Predictions of a model fitted to DFT for known or invented materials

Hg0.625Zn0.3125Mg0.0625Te–Cd0.8125Mg0.1875Te heterointerface, (001) orientation, at the in-plane lattice constant of CdTe
functional: ML-HSE06 + SOC
remark: this method failed a lab check
Ec(second layer) - Ec(first layer): 0.76 eV